A fitted model's guesses for known or invented materials (not simulated directly)

orthorhombic PdGeS₃ (Pbam) by ML-HSE06+D3 → predicted VBM–CBM gap 2.28 eV
B₀.₇₃Y₀.₁₄Al₀.₁₃O₁.₅ glass by ML-r²SCAN+rVV10 (remark: a learned potential made the glass) → mass density 2.73 g/cm3
triclinic Ag₂MgGeS₄ (P1) by an ML model of an optimally tuned hybrid with spin-orbit coupling → predicted VBM–CBM gap 2.96 eV
monoclinic Sr₄CuSiBi (C2/m) by ML-HSE06 → predicted VBM–CBM gap 0.19 eV
hexagonal AlHf₆O₃ (P6₃/mmc), (101̄2)-oriented surface by ML-r²SCAN → work function φ 3.65 eV
KₓAg₁₋ₓNbO₃ (x = 0.5)/Sr₀.₅Pb₀.₅Sn₀.₇₅Ti₀.₂₅O₃ interface on a (001) Ba₀.₅Ca₀.₅TiO₃ substrate by an ML model of a dielectric-dependent hybrid + SOC (remark: this method failed a lab check) → barrier height for electrons going from K₀.₅Ag₀.₅NbO₃ to Sr₀.₅Pb₀.₅Sn₀.₇₅Ti₀.₂₅O₃ 1.69 eV
Al₃₈Te₆₂ glass by ML-r²SCAN (remark: a learned potential made the glass) → static relative permittivity 12.5
monoclinic K₂Mn₂CN₁₄ (P2₁/m), temp. 300 K by ML-r²SCAN → isotopically pure κph 1.04 W m⁻¹ K⁻¹
In₀.₁₈₇₅Al₀.₆₈₇₅Ga₀.₁₂₅As/InₓAl₁₋ₓP (x = 0.25) interface on a (001) Si₀.₅Ge₀.₅ substrate by ML-HSE06 + SOC (remark: this method failed a lab check) → barrier height for holes going from In₀.₁₈₇₅Al₀.₆₈₇₅Ga₀.₁₂₅As to In₀.₂₅Al₀.₇₅P 0.65 eV
trigonal Mg₁₀Te₃Se₅S₂ (P3m1) by ML-r²SCAN+rVV10 → effective mass (holes) 0.84 m0
tetragonal Ag₈Pt (P4₂mc) by ML-r²SCAN → B0 117 GPa
rhombohedral Sr₃InRhO₆ (R3̄c), F_O by ML-DD-RSH-CAM (remark: further charges may be stable) → (+/0) level relative to the valence band maximum 3.21 eV
monoclinic HfO₂(111̄) with a tetragonal TaAs(103) overlayer by ML-r²SCAN+rVV10 with HSE06 band edges (remark: this method failed a lab check) → n-type SBH 1.99 eV
tetragonal AgZn₂InS₄ (I4̄2m), V_Ag, defect formation energy minimized over growth conditions by ML-r²SCAN with HSE06 band edges (remark: further charges may be stable) → formation energy (EF = Eg/2) 0.40 eV
orthorhombic Nb₇InSb₈Os₇Au₅ (Ama2) by ML-r²SCAN → ΔHf -0.22 eV per atom
ReZr/HfSiO₄ gate stack by ML-r²SCAN (remark: a learned potential made the glass) → work of adhesion Wad for rigid separation 2.45 J/m²